# Learned estimates of DFT results for materials that may not exist

crystal, functional, remark, ideal work of separation [J/m2]
LaGaO₃(100)/BaCO₃(101) junction, ML-r2SCAN+rVV10, this method failed a lab check, 0.95
HfSiS(001)/SnSe(100) [Pnma] junction, ML-r2SCAN+rVV10, this method failed a lab check, 0.35
SiC(110) [F4̄3m]/MoSe₂(0001) junction, ML-r2SCAN+rVV10, this method failed a lab check, 0.39
LaPd₃(100)/FeS₂(100) junction, ML-r2SCAN+rVV10, this method failed a lab check, 2.23
Ag(111)/AgAlSe₂(110) junction, ML-r2SCAN+rVV10, this method failed a lab check, 0.98
InBr(010)/Ar(100) junction, ML-r2SCAN+rVV10, this method failed a lab check, 0.12
LaInO₃(100)/MoP(101̄1) junction, ML-r2SCAN+rVV10, this method failed a lab check, 2.05
Mo(110)/RuSb₂(110) junction, ML-r2SCAN+rVV10, this method failed a lab check, 2.82